A fitted model's guesses for possibly hypothetical materials (not simulated directly):

## Si0.61Ta0.25Y0.14O1.25N0.54 glass
an ML model of a learned potential results
density: 4.46 g/cm³

## Ge35Si26Te23S9Sb7 glass
an ML model of a learned potential results
density: 4.46 g/cm³

## amorphous Si51Ta40Y9 oxide
an ML model of a learned potential results
density: 4.45 g/cm³

## SiO2-SrO glass (molar ratio 82:18)
an ML model of a learned potential results
density: 2.64 g/cm³

## amorphous Sc42Al37La21 oxide
an ML model of a learned potential results
density: 4.23 g/cm³

## amorphous As48S22Se11Te19
an ML model of a learned potential results
density: 4.24 g/cm³

## SiO2-TiO2-Ta2O5 glass (molar ratio 89.1:7.3:3.6)
an ML model of a learned potential results
density: 2.56 g/cm³

## amorphous Al77Mg18Ta5 oxynitride with 18% N
an ML model of a learned potential results
density: 3.35 g/cm³

## amorphous Si83Y17 oxide
an ML model of a learned potential results
density: 2.64 g/cm³

## Ge41Se29Te16Sb14 glass
an ML model of a learned potential results
density: 5.10 g/cm³

## amorphous Ta53Ge23Sc24 oxide
an ML model of a learned potential results
density: 5.63 g/cm³

## Ga10Ge30Se60 glass
an ML model of a learned potential results
density: 4.47 g/cm³

## S54Ga46 glass
an ML model of a learned potential results
density: 3.51 g/cm³

## amorphous Si36Al34Mg30 oxide
an ML model of a learned potential results
density: 2.63 g/cm³

## SiO2-Sc2O3 glass (molar ratio 73.4:26.6)
an ML model of a learned potential results
density: 2.80 g/cm³

## Te46Se37Sb9Ge8 glass
an ML model of a learned potential results
density: 5.14 g/cm³

## Al2O3-TeO2-Sc2O3 glass (molar ratio 30.4:51.9:17.8)
an ML model of a learned potential results
density: 3.98 g/cm³

## Al2O3-MgO-Ta2O5 glass (molar ratio 30.8:60.1:9.1)
an ML model of a learned potential results
density: 3.98 g/cm³

## amorphous Ge22Ga11Se44Te23
an ML model of a learned potential results
density: 4.69 g/cm³

## Ge44Te22Se21Sb13 glass
an ML model of a learned potential results
density: 5.18 g/cm³

## Al0.55Si0.39Sr0.06O1.01N0.43 glass
an ML model of a learned potential results
density: 2.95 g/cm³

## amorphous Ge34S66
an ML model of a learned potential results
density: 2.51 g/cm³

## amorphous Si63Ta37 oxynitride with 7% N
an ML model of a learned potential results
density: 4.06 g/cm³

## amorphous Si82Ta18 oxide
an ML model of a learned potential results
density: 3.07 g/cm³